According to ML-r2SCAN with HSE06 band edges, Ti on Al's site in CaAlSiO4F (space group C2/c) (remark: further charges may be stable) has a transition level above valence band (+1/0) of 3.6 eV.
According to ML-G0W0 with spin-orbit coupling, NaTaS₃ (space group Pnma, no. 62) has a predicted band gap of 1.6 eV.